Crystal & Space group & Method & Predicted bandgap [eV] \\
\hline
Pb$_2$Sc$_2$O$_7$ & #227 & ML-DD-RSH-CAM with spin-orbit coupling & 3.0 \\
SrCl$_3$ & #2 & ML-HSE06 hybrid DFT & 3.9 \\
ordered K$_{0.5}$Na$_{0.5}$SbO$_2$ & #5 & ML-HSE06 hybrid DFT & 2.9 \\
(NH$_4$)$_2$PtW$_6$(S$_2$)$_6$(S$_6$)S$_2$Br$_8$Cl$_6$ & #2 & ML-HSE06+D3 & 2.3 \\
Sn$_2$Ge$_3$O$_8$ & #14 & ML-HSE06 hybrid DFT & 3.5 \\
Ca$_6$MgZn$_2$Au$_3$ & #225 & ML-HSE06 hybrid DFT & 0.0 \\
CsNa$_2$In$_3$Sn$_3$ & #160 & ML-HSE06+D3 & 0.1 \\
Ca$_2$CdPb$_2$O$_8$ & #149 & ML-DD-r2SCANH with spin-orbit coupling & 2.8 \\
Rb$_6$Ba$_6$In$_5$BP$_{12}$ & #13 & ML-HSE06 hybrid DFT & 1.8 \\
Sn$_2$IrO$_6$ & #176 & ML-HSE06 hybrid DFT & 1.1 \\
LaZrSbO$_6$ & #12 & ML-HSE06 hybrid DFT & 5.1 \\
MgCdSn2As4 & I-4 & ML-GW (G0W0@r2SCAN) & 0.8 \\